| Formula | Symmetry | System | Method | Remark | Result |
|---|---|---|---|---|---|
| a-SnO₂-ZnO-Ta₂O₅ (24 mol% ZnO and 4.2 mol% Ta₂O₅, balance SnO₂) | - | - | ML-r²SCAN+rVV10 | a learned potential made the glass | formation energy relative to the pure elements -1.84 eV atom⁻¹ |
| orthorhombic PuMoRh | P2₁2₁2₁ | - | ML-GGA-PBEsol | - | ρ(300 K) 120 micro-ohm cm |
| AlInO2 | Cm | - | ML-GGA-PBEsol | - | estimated electronic band gap 0.00 eV |
| CsVAg2As4O10 | I-42d | (001) surface, from the bulk band edges | ML-HSE | - | ionization energy 5.70 eV |
| cubic ZnRh₃₁ | Pm-3m | - | ML-r²SCAN | - | estimated electronic band gap 0.00 eV |
| GdB₆ contact on SiGe(001) | - | - | ML-r²SCAN | - | areal energy density of the interface 1.17 J/m^2 |
| orthorhombic NH₄NaBeF₄ | Pna2₁ | - | ML-r²SCAN | - | incompressibility 33.9 GPa |
| amorphous Be0.6Zr0.4O1.4 on InGaAs2 | - | - | ML-r²SCAN with hybrid band edges | a learned potential made the glass; this method failed a lab check | conduction band offset (Be₀.₆Zr₀.₄O₁.₄ minus InGaAs₂) 2.95 eV |
| rhombohedral Sr₂Mg₇AgTe₉(11-20) | R3m | - | an ML model of the study of adsorption in HSE06+D4 (starting from r²SCAN+rVV10's structures) | - | energy change on hydrogen adsorption using the HSE06 hybrid functional with Grimme's D4 dispersion -0.33 eV |
| rhombohedral TiTa(VO₄)₃ | R-3 | - | ML-r²SCAN | - | shear modulus 33.6 GPa |
| a-HfO₂-P₂O₅-CaO (25.8 mol% P₂O₅ and 8.8 mol% CaO, balance HfO₂) | - | - | ML-r²SCAN+rVV10 | a learned potential made the glass | Young modulus 84 GPa |
| a-Ge₆₀Se₂₄Te₁₆ | - | - | ML-r²SCAN with HSE06's shift | a learned potential made the glass; this method failed a lab check | estimated Tauc optical gap 0.44 eV |
| Cr2Co2Ni2SnSb | Pmmm | (112) surface | ML-RPBE | - | RPBE ΔE_ads(*C) 1.79 eV |
| La₂Sn₅ contact on Si(110), with W segregation | - | - | ML-r²SCAN with HSE06 band edges | this method failed a lab check | φBn 0.59 eV |
| CsMnO4 | Pnma | - | ML-r²SCAN | without LO-TO splitting | highest phonon wavenumber at q = 0 (without LO–TO splitting) 1021 1/cm |
| trigonal Ca₂GeI₆ | P-31m | - | ML-r²SCAN+rVV10 | - | incompressibility 15.8 GPa |
| rhombohedral La₅Mg | R32 | - | ML-r²SCAN | - | bare plasma frequency ωpl 2.45 eV |
| zircon-structured YVO₄(100)–AgMg(110) interface | - | - | ML-r²SCAN+rVV10 | this method failed a lab check | interfacial cleavage energy 0.89 J/m^2 |
| junction between MgTe and HgₓCd₁₋ₓTe (x = 0.1875) (substrate: CdTe(001)) | - | - | ML-HSE06 with spin–orbit coupling | this method failed a lab check | valence-band offset (MgTe minus Hg₀.₁₈₇₅Cd₀.₈₁₂₅Te) -0.76 eV |
| tetragonal NbCr₃Ni₂Rh | P-4m2 | - | ML-HSE | - | estimated electronic band gap 0.00 eV |
| a-Bi₂O₃-Ta₂O₅-TiO₂ (32.7 mol% Ta₂O₅ and 23 mol% TiO₂, balance Bi₂O₃) | - | - | ML-r²SCAN with HSE06's shift | a learned potential made the glass; this method failed a lab check | estimated Tauc optical gap 3.87 eV |
| Pd(100)/1L-α-In₂Se₃ (octahedral In down) junction | - | - | ML-r²SCAN+rVV10 with HSE06 band edges | this method failed a lab check | φBn -0.15 eV |
| junction between CaTiO₃ and BaTiO₃ (substrate: YAlO₃(001)) | - | - | an ML model of a dielectric-dependent hybrid with spin–orbit coupling | this method failed a lab check | valence-band offset (CaTiO₃ minus BaTiO₃) -0.34 eV |
| rhombohedral CsDyS₂ | R-3m | - | ML-r²SCAN and r²SCAN+rVV10 | - | ε∞ 4.67 |
| hexagonal W₂Co₃Cu | P6₃/mmc | - | ML-r²SCAN | - | bare plasma frequency ωpl 3.21 eV |
| trigonal LaCdIO₆ | P312 | - | ML-r²SCAN | - | CBM effective mass 0.56 m_0 |
| junction between InAs₁₋ₓPₓ (x = 0.8125) and In₀.₅Ga₀.₅As₀.₉₃₇₅P₀.₀₆₂₅ (substrate: GaAs(001)) | - | - | ML-HSE06 with spin–orbit coupling | this method failed a lab check | valence-band offset (InAs₀.₁₈₇₅P₀.₈₁₂₅ minus In₀.₅Ga₀.₅As₀.₉₃₇₅P₀.₀₆₂₅) -0.29 eV |
| Sr(111) on NbB(111) (CrB structure) | - | - | ML-r²SCAN+rVV10 | this method failed a lab check | interfacial cleavage energy 1.95 J/m^2 |
| hexagonal Cd₃Ni | P6₃/mmc | - | ML-r²SCAN+rVV10 | - | formation energy from the elements 0.06 eV atom⁻¹ |
| junction between SrₓPb₁₋ₓSnO₃ (x = 0.5) and SrHfO₃ (substrate: KTaO₃(001)) | - | - | an ML model of a dielectric-dependent hybrid with spin–orbit coupling | this method failed a lab check | valence-band offset (Sr₀.₅Pb₀.₅SnO₃ minus SrHfO₃) 0.97 eV |
| rhombohedral YOF(0001)/cubic Ge(100) heterojunction | - | - | ML-r²SCAN+rVV10 with HSE06 band edges | - | valence-band offset (YOF minus Ge) -3.61 eV |
| P3121 Te(10-10) on P63/mmc Al5C3N(0001) | - | - | ML-r²SCAN+rVV10 with HSE06 band edges | - | valence-band offset (Te minus Al₅C₃N) 0.53 eV |